Estimated by a model fitted to DFT

tetragonal zirconia, diffusion of the N_{O}-V_{O} complex, 1- charge state by ML-predicted r²SCAN -> migration barrier 2.38 eV
baddeleyite-type hafnium oxide, Fe_{Hf}–As_{Hf} complex by ML-HSE (remark: shallow levels aren't counted) -> transition level above valence band (-1/-3) 3.7 eV
zinc-blende GaP in F-43m, Ca on Ga's site next to Nb on Ga's site by estimated HSE -> binding energy (positive if they attract) (Ca_Ga(-1) + Nb_Ga(0) → Ca_Ga–Nb_Ga(-1)) 0.09 eV
alpha-Al2O3 in R-3c, Ca on Al's site next to Ga on O's site by estimated HSE (remark: shallow levels aren't counted) -> transition level above valence band (+5/+4) 0 eV